Predictions of a model fitted to DFT for real and hypothetical materials

When interstitial Se in Mg3Zn2Ga5Se10 (P63/m) is calculated with ML-r2SCAN with HSE06 band edges (remark: further charges may be stable), the (+/0) defect level above the top of the valence band is 0.40 eV.

When amorphous As85Mg15 oxide is calculated with an ML model of a learned potential, the mass density ρ_m is 3.48 g/cm^3.

We ran ML-HSE06+D3 on PbSbO2Br (Pnma) and found that its estimated electronic band gap is 3.16 eV.

When Mg2PN3 (Cmc21) is calculated with ML-r2SCAN+rVV10, the compression modulus is 164 GPa.

We ran ML-r2SCAN with HSE06 band edges on F on O's site in KNa2BO3 (Pmmn) (remark: further charges may be stable) and found that its acceptor ionization energy (0/-) is 4.46 eV.

We ran ML-r2SCAN with HSE06 band edges on Co2Si/6H-SiC(0001) (remark: this method failed a lab check) and found that its electron barrier height is 1.18 eV.

We ran ML-r2SCAN on LaPaN2Te (I4mm, tetragonal) and found that its conduction-band effective mass is 2.43 m_0.

When Nb5Si4 (P6/mmm, hexagonal) is calculated with ML-r2SCAN, the modulus of rigidity (G) is 99 GPa.

When a-Tm0.5Sr0.5O0.76N0.33/GaN is calculated with ML-r2SCAN with hybrid band edges (remark: a learned potential made the glass; this method failed a lab check; 4f levels left out), the electron injection barrier is 0.68 eV.

We ran ML-r2SCAN on La2ScRh4Ge3 (P-4m2, tetragonal) and found that its free-carrier plasma frequency is 2.98 eV.

We ran ML-r2SCAN+D3 on a-Se0.86Si0.14 (remark: a learned potential made the glass) and found that its estimated bandgap without tail states is 1.80 eV.

When NbSbO5 (Cc, monoclinic) is calculated with ML-PBEsol, the modulus of rigidity (G) is 73 GPa.

We ran ML-r2SCAN+rVV10 with HSE06 band edges on a SrTa2O6(001)/KErTe2(10-11) stack (remark: 4f levels left out) and found that its valence-band offset (SrTa2O6 minus KErTe2) is -3.67 eV.

We ran ML-r2SCAN+rVV10 with HSE06 band edges on Pt(001) deposited on rock salt-type NaCl(110) and found that its electron barrier height is 3.14 eV.

When single-layer SnSe on a NbS2 electrode is calculated with ML-r2SCAN+rVV10 with HSE06 band edges (remark: this method failed a lab check), the electron barrier height is 1.55 eV.

When C3H9F6N3O2V2 (P2221, orthorhombic) is calculated with ML-r2SCAN+U, the conduction-band effective mass is 18.0 m_0.

We ran ML-r2SCAN+rVV10 on BiI2F (C2/m, monoclinic) and found that its conduction-band effective mass is 0.49 m_0.

When AgBr(110) covered by Ca2Si(001), fit 2 is calculated with ML-r2SCAN+rVV10 (remark: this method failed a lab check), the work of separation (WoS) is 1.79 J/m2.

We ran ML-r2SCAN+rVV10 on amorphous Bi65Sr22Sb13 oxide (remark: a learned potential made the glass) and found that its material density is 7.15 g/cm^3.

When the (301) surface plane of Ba10Na6Bi4Pd3O30 (Im-3, cubic) is calculated with ML-r2SCAN, the surface energy γ is 0.89 J/m2.

We ran ML-r2SCAN+rVV10 with HSE06 band edges on an As2Te3(100)/SiC(110) [F-43m] stack and found that its valence-band offset (As2Te3 minus SiC) is 1.25 eV.

We ran ML-r2SCAN on CdSi4C4S (Cm, monoclinic) (temperature: 300) and found that its average lattice thermal conductivity κ_L at 300 K without isotope scattering (Boltzmann transport equation, r2SCAN) is 47 W/mK.

When the (010) surface plane of PtP (Pbca, orthorhombic) is calculated with an ML model of the study of adsorption in HSE06 (starting from r2SCAN's structures), the E_ads of CO (HSE06) is -0.90 eV.

When Pt(111) deposited on TaN(10−11) (ε-TaN type) is calculated with ML-r2SCAN+rVV10 (remark: this method failed a lab check), the interfacial cleavage energy is 3.95 J/m2.